Machine-learning estimates, not calculations

Compound  Method  Remark  Result
cubic Fe(110) deposited on cubic V₃Sb(110)  estimated r2SCAN+rVV10  -  work of separation (WoS) 5.35 J/m2
tetragonal Fe₂B(001) deposited on orthorhombic ZnSiN₂(010)  estimated r2SCAN+rVV10  this method failed a lab check: work of separation  work of separation (WoS) 3.19 J/m2
Pm-3m LaSn3(100) on Pm-3m RuAl(100)  estimated r2SCAN+rVV10  -  work of separation (WoS) 4.42 J/m2
trigonal BaMg₂As₂(0001) deposited on orthorhombic GeSe(100)  estimated r2SCAN+rVV10  -  work of separation (WoS) 0.6 J/m2
M-LiTa₃O₈(110) deposited on cubic Cs₂PbCl₆(110)  estimated r2SCAN+rVV10  -  work of separation (WoS) 0.26 J/m2
Fm-3m TbTe(100) on Pm-3m TmAu(100)  estimated r2SCAN+rVV10  -  work of separation (WoS) 1.53 J/m2
Ce(111)–TaSi₂(112̄1) interface  estimated r2SCAN+rVV10  this method has passed no lab check, and failed one on pairs that react  interfacial cleavage energy 3.06 J/m2
Fd-3m LaRu2(110) on P21/c Bi2O3(10-1)  estimated r2SCAN+rVV10  this method failed a lab check: work of separation  work of separation (WoS) 1.94 J/m2
WC-type ZrTe(101̄0) deposited on orthorhombic TlF(100)  estimated r2SCAN+rVV10  this method failed a lab check: work of separation  work of separation (WoS) 0.29 J/m2
orthorhombic IrSi(011) deposited on tetragonal CuInSe₂(101)  estimated r2SCAN+rVV10  this method failed a lab check: work of separation  work of separation (WoS) 1.35 J/m2
cubic ErSb(100) deposited on orthorhombic MoO₃(100)  estimated r2SCAN+rVV10  this method failed a lab check: work of separation  work of separation (WoS) 1.1 J/m2
hexagonal LaZn₅(0001) deposited on orthorhombic BaCl₂(001)  estimated r2SCAN+rVV10  this method failed a lab check: work of separation  work of separation (WoS) 0.57 J/m2
P-3m1 HfTe2(0001) on Pm-3m Pd3Sn(100)  estimated r2SCAN+rVV10  -  work of separation (WoS) 1.48 J/m2
rhombohedral KDyS₂(0001) deposited on hexagonal BaAgP(0001)  estimated r2SCAN+rVV10  -  work of separation (WoS) 1.01 J/m2
P63/mmc Hf2S(10-12) on Fm-3m KBr(100)  estimated r2SCAN+rVV10  this method failed a lab check: work of separation  work of separation (WoS) 0.59 J/m2
cubic LaN(100) deposited on pyrochlore Ca₂Ta₂O₇(100)  estimated r2SCAN+rVV10  -  work of separation (WoS) 1.53 J/m2
Immm V3B4(001) on P4/nmm InBi(001)  estimated r2SCAN+rVV10  -  work of separation (WoS) 2.36 J/m2
rhombohedral MoB₂(011̄2) deposited on cubic V₃Sn(111)  estimated r2SCAN+rVV10  -  work of separation (WoS) 5.3 J/m2
rhombohedral RbHoS₂(0001) deposited on orthorhombic Cs₂Se₃(110)  estimated r2SCAN+rVV10  -  work of separation (WoS) 0.38 J/m2
monoclinic Pt₃Si(111̄) deposited on α-BiTaO₄(010)  estimated r2SCAN+rVV10  this method failed a lab check: work of separation  work of separation (WoS) 1.14 J/m2
hexagonal Be(101̄1) deposited on hexagonal TaSi₂(0001)  estimated r2SCAN+rVV10  -  work of separation (WoS) 3.2 J/m2
rutile IrO₂(100) deposited on rock-salt InTe(100)  estimated r2SCAN+rVV10  -  work of separation (WoS) 1.65 J/m2
marcasite-type CuSe₂(101) deposited on tetragonal CdZnTe₂(100) [zincblende (110)]  estimated r2SCAN+rVV10  this method failed a lab check: work of separation  work of separation (WoS) 0.35 J/m2
Pm-3m SrMg(110) on Pnma SrY2O4(100)  estimated r2SCAN+rVV10  this method failed a lab check: work of separation  work of separation (WoS) 1.05 J/m2